Rough figures, taken from calculations and perturbed at random

Task: estimate the approximate HSE06 result for the Sr_Hf-Li_i complex in baddeleyite-type HfO2 (remark: the host may rearrange around Sr_Hf–Li_i(+1)).
Answer: +1/-1 thermodynamic level (from VBM) 0.95 eV